# A fitted model's guesses for known or invented materials (not simulated directly)

Task: estimate the ML-r²SCAN with HSE06 band edges result for Ga on Ge's site in BaGe2 (space group Pnma) (remark: further charges may be stable).
Answer: acceptor ionization energy (-/0) 0.29 eV

Task: estimate the ML-r²SCAN+rVV10 with HSE06 band edges result for a Sb_i center in ordered AlSb0.5As0.5 (space group I-42d) (remark: further charges may be stable).
Answer: acceptor ionization energy (-/0) 1.05 eV